ML-r2SCAN meta-GGA predicts that Au2Mg2Zn2Zr in R-3m has an absorptive part of the interband relative permittivity at 3 eV of 13.5.